Calculated results with some random noise added

[approximate HSE06] monoclinic HfO2 (space group P21/c), La-on-Hf substitution next to La on the Hf sublattice (remark: the host may rearrange around La_Hf–La_Hf(0)): binding energy (positive if they attract) (between neutral defects) = 1.14 eV